crystal & space group & method & remark & result \\
\hline
tetragonal Sr$_3$In$_2$O$_5$F$_2$ & I4/mmm & ML-DFT (r2SCAN) & without LO-TO splitting & maximum zone-center phonon frequency (no LO-TO splitting) 709 1/cm \\
amorphous Ni69Ba22B9 oxide & - & ML-r2SCAN+rVV10 & a learned potential made the glass & Young's modulus 58 GPa \\